Output of a DFT surrogate (not simulated directly)

compound & method & mass density [g/cc] \\
\hline
Si$_{0.6}$Sc$_{0.35}$Al$_{0.05}$O$_{1.494}$N$_{0.204}$ glass & an ML model of a learned potential & 2.84 \\
amorphous Mg50Si50 oxynitride with 9% N & an ML model of a learned potential & 2.69 \\
(SiO$_2$)$_{0.864}$(Al$_2$O$_3$)$_{0.08}$(Ta$_2$O$_5$)$_{0.057}$ glass & an ML model of a learned potential & 2.72 \\
(SiO$_2$)$_{0.57}$(SrO)$_{0.43}$ glass & an ML model of a learned potential & 3.36 \\
Ga$_{10}$Ge$_6$As$_{14}$Se$_{70}$ glass (at.%) & an ML model of a learned potential & 4.27 \\
amorphous Si79Ti21 oxide & an ML model of a learned potential & 2.37 \\
Ge$_{35}$Si$_9$As$_9$Sb$_{14}$S$_{33}$ glass (at.%) & an ML model of a learned potential & 3.91 \\
Te$_{29}$Se$_{71}$ glass (at.%) & an ML model of a learned potential & 4.71 \\
P$_{37}$Te$_{56}$S$_7$ glass (at.%) & an ML model of a learned potential & 4.92 \\
Sc$_{14}$As$_{14}$Sb$_5$Te$_{55}$S$_{12}$ glass (at.%) & an ML model of a learned potential & 5.08 \\
As$_{30}$Sb$_{27}$Se$_{32}$S$_{11}$ glass (at.%) & an ML model of a learned potential & 4.73 \\
Ge$_{25}$Si$_{16}$As$_8$Se$_{51}$ glass (at.%) & an ML model of a learned potential & 3.99 \\
Ge$_{37}$Si$_6$As$_{12}$Se$_{45}$ glass (at.%) & an ML model of a learned potential & 4.44 \\
amorphous Ga22Se78 & an ML model of a learned potential & 4.37 \\
Si$_{0.51}$Al$_{0.49}$O$_{1.212}$N$_{0.362}$ glass & an ML model of a learned potential & 2.71 \\
Al$_{13}$Ga$_{10}$Te$_{77}$ glass (at.%) & an ML model of a learned potential & 5.24 \\